Estimates for ideal, clean interfaces

estimated r²SCAN+rVV10 predicts that PdSe$_2$(001) covered by AlInAs$_2$(112) [zincblende (110)] has a work of separation of 0.36 J/m².

estimated r²SCAN+rVV10 gives P-6m2 MoP(10-10) on P4/mbm RbAlF4(001) (remark: this method failed a lab check: work of separation) a work of separation of 0.22 J/m².

estimated r²SCAN+rVV10 gives a K(110) coating on fluorite-structured PbF$_2$(111) (remark: this method failed a lab check: a work of adhesion's change between two substrates) a work of separation of 0.59 J/m².

estimated r²SCAN+rVV10 predicts that SrCuAs(10-12) covered by HoRh(110) (remark: this method failed a lab check: work of separation) has a work of separation of 1.78 J/m².

estimated r²SCAN+rVV10 predicts that cubic PbTiO$_3$(100) covered by Si(110) has a work of separation of 1.67 J/m².

estimated r²SCAN+rVV10 gives Mo(100) covered by HfIr$_3$(100) a work of separation of 5.79 J/m².

estimated r²SCAN+rVV10 predicts that Pm-3m ZrRu(110) on P21/c Ca3WO6(10-1) (remark: this method failed a lab check: work of separation) has a work of separation of 2.48 J/m².

estimated r²SCAN+rVV10 gives InP(110) covered by SrSnO$_3$(010) a work of separation of 1.14 J/m².

estimated r²SCAN+rVV10 gives β-W(100) covered by PtAl(111) a work of separation of 4.78 J/m².

estimated r²SCAN+rVV10 gives ZrMo$_2$(110) covered by IrO$_2$(110) a work of separation of 5.16 J/m².

estimated r²SCAN+rVV10 predicts that Hf$_2$Te(001) covered by LuIr$_2$(110) has a work of separation of 2.68 J/m².

estimated r²SCAN+rVV10 gives NdHg(110) covered by Ba$_2$Nb$_5$O$_9$(001) a work of separation of 1.72 J/m².

estimated r²SCAN+rVV10 gives PtSe$_2$(0001) covered by MoSi$_2$(001) a work of separation of 0.92 J/m².

estimated r²SCAN+rVV10 predicts that tetragonal GeO$_2$(110) covered by Pd$_3$Sn(110) (remark: this method failed a lab check: work of separation) has a work of separation of 1.26 J/m².

estimated r²SCAN+rVV10 gives P4/nmm TaMoN(001) on Cm B4C(010) (remark: this method failed a lab check: work of separation) a work of separation of 2.12 J/m².

estimated r²SCAN+rVV10 predicts that PtS(101) covered by Zn$_2$SnO$_4$(010) [spinel (110)] has a work of separation of 1.45 J/m².

estimated r²SCAN+rVV10 predicts that Ge$_2$Sb$_2$Te$_5$(0001) covered by ScGe$_2$(021) (remark: this method failed a lab check: work of separation) has a work of separation of 0.5 J/m².

estimated r²SCAN+rVV10 predicts that a Bi(0001) coating on orthorhombic perovskite-structured CaZrO$_3$(001) (remark: this method failed a lab check: a work of adhesion's change between two substrates) has a work of separation of 0.37 J/m².

estimated r²SCAN+rVV10 predicts that Fd-3m HfMo2(110) on P2/c Lu2WO6(101) (remark: this method failed a lab check: work of separation) has a work of separation of 2.78 J/m².

estimated r²SCAN+rVV10 predicts that P4/mbm Hf3Si2(100) on Fm-3m Th(111) has a work of separation of 2.68 J/m².

estimated r²SCAN+rVV10 gives InGaSb$_2$(001) [zincblende (100)] covered by LaSF(001) a work of separation of 0.42 J/m².

estimated r²SCAN+rVV10 predicts that triclinic HfZrO$_4$(110) [baddeleyite (110)] covered by MnIr(101) (remark: this method failed a lab check: work of separation) has a work of separation of 1.73 J/m².

estimated r²SCAN+rVV10 predicts that PdSb$_2$(110) covered by Cu(111) has a work of separation of 2.18 J/m².

estimated r²SCAN+rVV10 gives Hf$_2$Si(001) covered by WC(10-10) a work of separation of 5.54 J/m².

estimated r²SCAN+rVV10 predicts that CdSnP$_2$(100) covered by NaCl(100) has a work of separation of 0.18 J/m².

estimated r²SCAN+rVV10 gives LaZn$_5$(10-10) covered by Tm(0001) a work of separation of 2.78 J/m².

estimated r²SCAN+rVV10 predicts that I-42d MgGeP2(001) on Fm-3m NaBr(100) has a work of separation of 0.4 J/m².

estimated r²SCAN+rVV10 gives IrGe$_4$(10-11) covered by Al(110) a work of separation of 1.7 J/m².

estimated r²SCAN+rVV10 gives WSi$_2$(001) covered by PmPo(100) a work of separation of 2.08 J/m².

estimated r²SCAN+rVV10 gives HfSe$_3$(001) covered by Na$_3$AgO$_2$(001) a work of separation of 0.49 J/m².

estimated r²SCAN+rVV10 predicts that Fm-3m Au(110) on Pm-3m BaMoO3(100) has a work of separation of 1.53 J/m².

estimated r²SCAN+rVV10 gives Hf(0001) covered by PdTe(10-10) a work of separation of 3.18 J/m².